Formula & Symmetry & System & Method & Remark & Result \\
\hline
NdPdSc3(110) surface & I4mm, no. 107 & - & ML-r2SCAN+rVV10 & - & work function 3.33 eV \\
Bi2CeRb3Se6(20-1) surface & C2/m, no. 12 & - & ML-r2SCAN+D4 & - & surface energy 0.38 J/m² \\
P4/nmm LaSF(001)/P6_3/mmc Li3P(10-10) & - & - & ML-r2SCAN+rVV10 with HSE06 band edges & - & valence offset (film less substrate) -2.06 eV \\
amorphous B37Si37Ga26 oxide & - & - & ML-r2SCAN+rVV10 & a learned potential made the glass & formation energy -2.53 eV/atom \\
Pnma SrCO3(001) on Pm-3m BaSnO3(100), fit 2 & - & - & ML-r2SCAN+rVV10 & this method failed a lab check & work of separation 1.18 J/m² \\
P-3m1 SiTe2(01-11) on P6_3mc MgTe(11-20) & - & - & ML-r2SCAN+rVV10 & this method failed a lab check & work of separation 0.26 J/m² \\
CuPtSr & Pnma, no. 62 & neutral Cu vacancy defect (VCu), Cu-rich regime & ML-r2SCAN & - & defect formation energy 0.27 eV \\
film of Pt(001) on WB(110) & - & - & ML-r2SCAN+rVV10 & this method failed a lab check & work of separation 4.44 J/m² \\
PdCu/AlN(000-1) & - & - & ML-r2SCAN & - & interface energy 2.00 J/m² \\
BaCd4Mg2 & P3m1, no. 156 & one barium and one magnesium atom with their lattice sites swapped, charge: 0 & ML-r2SCAN & - & energy to exchange two nearby atoms 1.35 eV \\
Au4Ca2GeZn3 & P-4m2, no. 115 & - & ML-r2SCAN & - & plasma frequency 4.71 eV \\
Sc3Pd2Fe8Zn2 & I-4 & (101) surface & ML-r2SCAN & - & surface energy 1.83 J/m² \\